compound & symmetry & method & Δn \\
\hline
YRb$_{3}$S$_{3}$ & P2/c, no. 13 & ML-r²SCAN and r²SCAN+rVV10 & 0.074 \\
Si$_{6}$B$_{3}$As$_{3}$Se$_{4}$S$_{20}$ & I4/m, no. 87 & ML-HSE06 hybrid DFT & 0.176 \\
SrLuIO6 & P-31c & ML-HSE06 hybrid DFT & 0.139 \\
BiKTe$_{2}$ & R$\bar{3}$m, no. 166 & ML-r²SCAN and r²SCAN+rVV10 & 1.029 \\
PdZnBi$_{2}$O$_{6}$ & R3, no. 146 & ML-HSE06 hybrid DFT & 0.114 \\
ZnTeF6 & Fm-3m & ML-HSE06 hybrid DFT & 0.000 \\
SnPbLa$_{2}$O$_{6}$ & P2$_{1}$/c, no. 14 & ML-HSE06 hybrid DFT & 0.042 \\
WTi$_{3}$Sr$_{6}$O$_{15}$ & Fmm2, no. 42 & ML-r2SCAN meta-GGA & 0.039 \\
AlFeCa$_{2}$O$_{6}$ & P2$_{1}$/c, no. 14 & ML-HSE06 hybrid DFT & 0.022 \\
AlInZnTeS$_{3}$ & P1, no. 1 & ML-HSE06 hybrid DFT & 0.069 \\
ordered AlAs$_{0.5}$Sb$_{0.5}$ & I$\bar{4}$3m, no. 217 & ML-r²SCANh, of the electrons alone, at long wavelengths & 0.000 \\
CaInAsO & P63mc & ML-HSE06 hybrid DFT & 0.513 \\
WZrNi$_{2}$O$_{8}$ & P$\bar{1}$, no. 2 & ML-r²SCAN+U and HSE06 & 0.425 \\
ordered ZnSe$_{0.2}$Te$_{0.8}$ & I$\bar{4}$m2, no. 119 & ML-r²SCANh, of the electrons alone, at long wavelengths & 0.007 \\
CaTe$_{3}$ & P$\bar{4}$2$_{1}$m, no. 113 & ML-r²SCAN and r²SCAN+rVV10 & 0.437 \\
SrSeO$_{4}$ & I4$_{1}$/a, no. 88 & ML-r2SCAN meta-GGA & 0.015 \\
Li$_{2}$BaSe$_{2}$ & I4/mmm, no. 139 & ML-HSE06 hybrid DFT & 0.034 \\
Mo$_{2}$KO$_{2}$I$_{7}$ & P1, no. 1 & ML-HSE06 hybrid DFT & 0.277 \\
SnAlLiS$_{4}$ & Imma, no. 74 & ML-r²SCAN and PBEsol+U & 0.134 \\
BiHf$_{3}$AsN$_{2}$O$_{7}$ & Ama2, no. 40 & ML-r2SCAN meta-GGA & 0.148 \\
InAsO$_{4}$ & P2/c, no. 13 & ML-r2SCAN meta-GGA & 0.073 \\
CdCaSi$_{2}$P$_{4}$ & Pc, no. 7 & ML-HSEsol, of the electrons alone, at long wavelengths & 0.108 \\
NaMnBr3 & Pnma & ML-r²SCAN+U+rVV10 and PBEsol+U & 0.036 \\
SrAgScSe3 & P21/m & ML-r2SCAN meta-GGA & 0.223 \\